Machine-learning estimates, not calculations

crystal & theory & remark & result \\
\hline
Im-3m W(110) on I4/mcm Mo5Si3(101) & ML-estimated r2SCAN+rVV10 & - & work of separation (WoS) 4.87 J m-2 \\
body-centered cubic Mo(110)/rhombohedral BiAlO₃(112̄0) interface & ML-estimated r2SCAN+rVV10 & this method failed a lab check: work of separation & work of separation (WoS) 3.34 J m-2 \\
cubic NdB₆(111)/trigonal Sc₂C(0001) interface & ML-estimated r2SCAN+rVV10 & - & work of separation (WoS) 2.76 J m-2 \\
face-centered cubic Pd(110)/tetragonal Sr₂ZnN₂(001) interface & ML-estimated r2SCAN+rVV10 & this method failed a lab check: work of separation & work of separation (WoS) 1.85 J m-2 \\
Ba(110)/YF₃(010) & ML-estimated r2SCAN+rVV10 & this method failed a lab check: a work of adhesion's change between two substrates & interfacial cleavage energy 0.51 J m-2 \\
tetragonal Cu₂CdSiTe₄(103)/NaCl-type LiI(110) interface & ML-estimated r2SCAN+rVV10 & - & work of separation (WoS) 0.26 J m-2 \\
tetragonal TiAl(001)/B1 MgO(100) interface & ML-estimated r2SCAN+rVV10 & this method failed a lab check: work of separation & work of separation (WoS) 1.03 J m-2 \\
hexagonal MnAs(101̄0)/trigonal La₂O₃(011̄1) interface & ML-estimated r2SCAN+rVV10 & this method failed a lab check: work of separation & work of separation (WoS) 0.78 J m-2 \\
orthorhombic perovskite YScO₃(100)/tetragonal Ga₂AsP(100) [zincblende (110)] interface & ML-estimated r2SCAN+rVV10 & - & work of separation (WoS) 1.42 J m-2 \\
hexagonal MnAs(101̄0)/cubic YZn(100) interface & ML-estimated r2SCAN+rVV10 & - & work of separation (WoS) 2.53 J m-2 \\
D019 Ti₃Al(101̄0)/monoclinic MgV₂O₆(101̄) interface & ML-estimated r2SCAN+rVV10 & this method failed a lab check: work of separation & work of separation (WoS) 3.78 J m-2 \\
β-Co(110)/tetragonal Fe₂B(101) interface & ML-estimated r2SCAN+rVV10 & - & work of separation (WoS) 4.12 J m-2 \\
cubic Pd₃Sn(111)/trigonal CaZn₂As₂(0001) interface & ML-estimated r2SCAN+rVV10 & this method failed a lab check: work of separation & work of separation (WoS) 1.45 J m-2 \\
monoclinic TiO(201̄)/tetragonal CaHI(001) interface & ML-estimated r2SCAN+rVV10 & this method failed a lab check: work of separation & work of separation (WoS) 0.49 J m-2 \\
C2/m PaOBr3(10-1) on Pm-3m KMgF3(100) & ML-estimated r2SCAN+rVV10 & - & work of separation (WoS) 0.2 J m-2 \\
I4/mcm Cr5B3(112) on Fm-3m DyH2(111) & ML-estimated r2SCAN+rVV10 & - & work of separation (WoS) 3.15 J m-2 \\
Pmmn Cu3Sn(001) on R3m NiS(11-20) & ML-estimated r2SCAN+rVV10 & - & work of separation (WoS) 1.44 J m-2 \\
tetragonal TiSb₂(112)/tetragonal MoO₂(101) interface & ML-estimated r2SCAN+rVV10 & - & work of separation (WoS) 2.11 J m-2 \\
orthorhombic Nb₂B₃(010)/tetragonal YB₄(001) interface & ML-estimated r2SCAN+rVV10 & - & work of separation (WoS) 4.8 J m-2 \\
TiSi₂(001) [Fddd]/cubic TmAu(111) interface & ML-estimated r2SCAN+rVV10 & - & work of separation (WoS) 2.8 J m-2 \\
fcc Cu(111)/C15 PrPt₂(100) interface & ML-estimated r2SCAN+rVV10 & - & work of separation (WoS) 2.86 J m-2 \\
orthorhombic Ni₂Si(100)/trigonal Hf₂N₂S(011̄1) interface & ML-estimated r2SCAN+rVV10 & this method failed a lab check: work of separation & work of separation (WoS) 2.15 J m-2 \\
tetragonal SnO₂(100)/tetragonal LaOF(100) interface & ML-estimated r2SCAN+rVV10 & - & work of separation (WoS) 0.84 J m-2 \\
hexagonal NiSb(101̄0)/cubic Ni₃Ge(100) interface & ML-estimated r2SCAN+rVV10 & - & work of separation (WoS) 2.98 J m-2 \\
face-centered cubic Al(100)/tetragonal NbTe₄(110) interface & ML-estimated r2SCAN+rVV10 & - & work of separation (WoS) 0.74 J m-2 \\
MAX-phase Zr₂InN(0001)/cubic MgAu(111) interface & ML-estimated r2SCAN+rVV10 & - & work of separation (WoS) 3.11 J m-2 \\
P63/mmc Os(0001) on Fm-3m K2Te(111) & ML-estimated r2SCAN+rVV10 & this method failed a lab check: work of separation & work of separation (WoS) 0.89 J m-2 \\
tetragonal TiAl(001)/CsCl-type HoRh(100) interface & ML-estimated r2SCAN+rVV10 & - & work of separation (WoS) 4.72 J m-2 \\
Ni(111)/PtSi(111) & ML-estimated r2SCAN+rVV10 & this method has passed no lab check, and failed one on pairs that react & interfacial cleavage energy 3.53 J m-2 \\
I4/mmm Gd2BiO2(103) on C2/m CoGe(001) & ML-estimated r2SCAN+rVV10 & - & work of separation (WoS) 1.89 J m-2 \\
cubic SrHg(100)/tetragonal Pb₂ZrTiO₆(110) [perovskite (100)] interface & ML-estimated r2SCAN+rVV10 & this method failed a lab check: work of separation & work of separation (WoS) 2.35 J m-2 \\
orthorhombic LaInO₃(100)/tetragonal SnO₂(100) interface & ML-estimated r2SCAN+rVV10 & - & work of separation (WoS) 2.02 J m-2 \\